ML-r2SCAN predicts that Zn3Sr [#166] has a 550 nm reflectance of 65 %.

ML-r2SCAN predicts that Zn3Ga2Si2Pd4Pt [#139] has a 550 nm reflectance of 60 %.

ML-r2SCAN predicts that Ag5PtPd2 [#55] has a 550 nm reflectance of 57 %.

ML-r2SCAN gives Ir2Ga3Sr3 [#63] a 550 nm reflectance of 49 %.

ML-r2SCAN predicts that PdSiSe [#12] has a 550 nm reflectance of 46 %.

ML-r2SCAN predicts that SnAgLiSr [#140] has a 550 nm reflectance of 54 %.

ML-r2SCAN predicts that Lu5Zn2Sn [I4/mmm] has a 550 nm reflectance of 52 %.

ML-r2SCAN gives Au6Ir6TaZr7Y [#8] a 550 nm reflectance of 48 %.